# Approximate values from a learned model for real and hypothetical materials (not first-principles results)

[ML-HSE06] Ta3Se5I7 (space group P21/m): estimated E_gap = 1.57 eV
[ML-HSE06] V2(PO4)3 (space group C2/c): estimated E_gap = 1.81 eV
[ML-HSE06] C32H32N2 (space group P-1): estimated E_gap = 3.02 eV
[ML-HSE06] scandium chromate (space group Pbcn): estimated E_gap = 3.78 eV